Surrogate-model predictions for real and hypothetical materials (not first-principles results).

When amorphous Zr59Zn41 oxide is calculated with ML-r2SCAN+rVV10 (remark: a learned potential made the glass), the formation energy is -3.00 eV/atom.
We ran ML-DFT-r2SCAN on the (010) face of Sr3Zn2O5 [#71] and found that its adsorption energy of CO by r2SCAN is -0.76 eV.
We ran ML-DFT-r2SCAN on the (100) face of Sr3ZnN [#62] and found that its work function is 2.57 eV.
We ran ML-DFT-r2SCAN on Li2Mo4O13 [P-1] and found that its formation energy is -2.13 eV per atom.
When a-(B2O3)0.367(SiO2)0.561(P2O5)0.072 is calculated with ML-r2SCAN+rVV10 (remark: a learned potential made the glass), the Young's modulus is 39.6 GPa.
We ran ML-DFT-r2SCAN on the (110) face of ordered ZnTe0.75S0.25 [#115] and found that its ionization potential is 5.61 eV.
We ran ML-DFT-r2SCAN on BAlSb2 [#115] and found that its mean electron effective mass is 0.249 electron masses.
We ran ML-DFT-HSE06 on the (0001) face of ordered Hf0.5Ti0.5SnO3 [#148] (from the bulk band edges) and found that its ionization potential is 5.18 eV.